# Machine-learning estimates for real and hypothetical materials (not calculations)

formula & symmetry & functional & result \\
\hline
Ag₂Na₄SbP & Amm2, No. 38 & ML-r2SCAN & r2SCAN-calculated ε_inf 9.4 \\
Al₁₄Cu₁₂O₃₃ & P1, No. 1 & ML-PBE0 & high-frequency relative permittivity 3.79 \\